These calculated values have been blurred a little, so none is exact

When Ta on the Ge site paired with a Ge vacancy in the -3 charge state in rutile GeO2 is calculated with approximate r2SCAN, the activation energy for migration (along [0 0 1]) is 4.41 eV.

We ran approximate r2SCAN on interstitial Ag atoms, q = +1 in monoclinic HfO2 and found that its rate-limiting migration barrier (in all three dimensions) is 2.52 eV.

We ran approximate r2SCAN meta-GGA on vanadium interstitial migration in zinc blende ZnTe (space group F4̄3m) (net charge 0, unpaired electrons: 3) (remark: The search reached its limit of time before it had tried every likely hop, so a lower path is likelier than usual; In r2SCAN, at the highest saddle, a mostly filled level lies 0.31 eV above the host's conduction edge, so with that method's gap the defect may not hold this charge there; If the spin changes on the way, to 5 unpaired electrons, the barrier in r2SCAN could be as low as 0.73 eV; If the spin changes on the way, to 5 unpaired electrons, the barrier in HSE06 could be as low as 0.82 eV) and found that its 3D migration energy barrier E_m is 1.18 eV.

When the interstitial Ru atom with charge +2 in ZnO (wurtzite) is calculated with approximate r2SCAN (remark: At the highest saddle the closed shell isn't the lowest electronic state; If the spin changes on the way, to 4 unpaired electrons, the barrier in r2SCAN in the smaller cell could be as low as 1.13 eV; If the spin changes on the way, to 2 unpaired electrons, the barrier in r2SCAN could be as low as 1.01 eV; If the spin changes on the way, to 2 unpaired electrons, the barrier in HSE06 could be as low as 1.35 eV), the migration enthalpy (within the (0 0 1) plane) is 1 eV.

When the interstitial H atom, q = +1 in α-Al2O3 is calculated with approximate HSE06, the activation energy for migration (in all three dimensions) is 0.81 eV.

When the interstitial Br atom with charge +1 in 3C-SiC is calculated with approximate r2SCAN (remark: r2SCAN's barrier changed by -0.31 eV from the smaller supercell to the larger, so it may not be converged in the cell's size; In r2SCAN a form with the displaced host atom further from the guest, or the host further rearranged, lies up to 0.4 eV below the lowest compact form), the migration barrier (in all three dimensions) is 1.69 eV.

When interstitial vanadium diffusion in rhombohedral lithium metatantalate (charge state +2, unpaired electrons: 3) is calculated with approximate r²SCAN, the three-dimensional migration energy is 2.99 eV.

When Sn_Ni–V_Ni pair in orthorhombic NiSi is calculated with approximate r2SCAN, the energy barrier for diffusion (excluding formation) (along [0 1 0]) is 2.38 eV.